trigonal VBi16Y7S48 [P-31m] by ML-r²SCAN → bulk modulus B_0 35.0 GPa
C3H8ON2 [P21212], (001) surface, from the bulk band edges by ML-HSE → valence band maximum below the vacuum level 6.47 eV
film of cubic Si(100) on hexagonal AlN(11-20) by ML-r2SCAN+rVV10 (remark: this method failed a lab check) → interfacial work of separation 2.16 J m-2
NiRuIrPt [P4mm] by ML-r²SCAN → shear modulus of elasticity 153 GPa
trigonal Fe3Mn3Si2(01-12) [P-3m1] by ML-r²SCAN → specific surface energy 1.93 J m-2
SiTaON glass (32.1 at.% Si, 2.8 at.% Ta, 52.7 at.% O and 12.4 at.% N) by an ML model of a learned potential → mass per unit volume 2.87 g/cm3
monolayer PtS2 on ZrTe2 by ML-r2SCAN+rVV10 with HSE06 band edges (remark: this method failed a lab check) → Schottky barrier to the conduction band 0.79 eV
Ga0.8125In0.1875Sb/ZnTe heterojunction, coherently strained to (001)-oriented GaSb by ML-HSE06 with spin–orbit coupling (remark: this method failed a lab check) → CBO (ZnTe relative to In0.1875Ga0.8125Sb) 0.71 eV
rhombohedral W3HfNiO12 [R-3], pair of W_Ni and Ni_W antisite defects, charge: 0 by ML-r²SCAN → formation energy of a pair of neighbouring anti-site defects 4.58 eV
monoclinic Ni3Ge4 [C2/m], pair of Ni_Ge and Ge_Ni antisite defects, charge: 0 by ML-r²SCAN → formation energy of a pair of neighbouring anti-site defects 1.60 eV
monolayer BiOCl on Au(111) by ML-r2SCAN+rVV10 → unrelaxed W_sep 0.38 J m-2
rhombohedral Nb4BiRbO12 [R3] by ML-r²SCAN → hole effective mass 5.2 m₀
orthorhombic Pt2Sb(021) [Cmc21] by ML-r²SCAN → specific surface energy 0.91 J m-2
monoclinic Pt3Si(110)/cubic CdF2(111) by ML-r2SCAN+rVV10 with HSE06 band edges (remark: this method failed a lab check) → Schottky barrier to the conduction band 0.80 eV
monoclinic chromium(VI) sulfide (CrS3) [P21/c] by ML-HSE → predicted VBM–CBM gap 1.46 eV
amorphous ZrO2 with a crystalline Ta3Lu overlayer by ML-r²SCAN (remark: a learned potential made the glass) → rigid work of separation 4.24 J m-2